ML estimates for materials that may not exist:

Q: What does ML-r2SCAN with HSE06 band edges give for V_Cd in tetragonal LiCd2GaS4 [No. 121] (remark: further charges may be stable)?
A: The transition level above valence band (0/-1) is 1.14 eV.

Q: What does ML-r2SCAN with HSE06 band edges give for P_O in orthorhombic La3AlO6 [No. 36] (remark: further charges may be stable)?
A: The transition level above valence band (0/-1) is 2.94 eV.

Task: estimate the ML-HSE06 result for V_H in monoclinic Ca2(C2O4)Br2·2H2O [No. 12] (remark: further charges may be stable).
Answer: transition level above valence band (0/-1) 1.56 eV

Task: estimate the ML-HSE06 result for Te_Se in rhombohedral GaAlSe3 [No. 160] (remark: further charges may be stable).
Answer: transition level above valence band (0/-1) 2.21 eV

Task: estimate the ML-HSE06 result for Fe_Ca in orthorhombic dicalcium stannide (remark: further charges may be stable).
Answer: transition level above valence band (0/-1) 0.27 eV

Q: What does ML-r2SCAN+rVV10 with HSE06 band edges give for Cr on Te's site in Ge2TeSe [R3m] (remark: further charges may be stable)?
A: The transition level above valence band (0/-1) is 0.06 eV.

Q: What does ML-r2SCAN+rVV10 with HSE06 band edges give for Pd_Rb in orthorhombic Rb2Pd3Se4 [No. 70] (remark: further charges may be stable)?
A: The transition level above valence band (0/-1) is 0.75 eV.

Q: What does ML-r2SCAN with HSE06 band edges give for N_Se in cubic zinc(II) selenide (ZnSe) [No. 216] (remark: further charges may be stable)?
A: The transition level above valence band (0/-1) is 0.08 eV.

Task: estimate the ML-r2SCAN+rVV10 with HSE06 band edges result for N_Te in orthorhombic BaBeGe3Te8 [No. 29] (remark: further charges may be stable).
Answer: transition level above valence band (0/-1) 0.09 eV

Task: estimate the ML-HSE06 result for N on Ba's site in BaPbF6 [P2/m] (remark: further charges may be stable).
Answer: transition level above valence band (0/-1) 3.62 eV

Q: What does ML-HSE06 give for O_i in tetragonal SrCo2O2 [No. 141] (remark: further charges may be stable)?
A: The transition level above valence band (0/-1) is 1.02 eV.

Task: estimate the ML-r2SCAN+rVV10 with HSE06 band edges result for Ag vacancy in Ag2CdSnO2S2 [Fmm2] (remark: further charges may be stable).
Answer: transition level above valence band (0/-1) 0.21 eV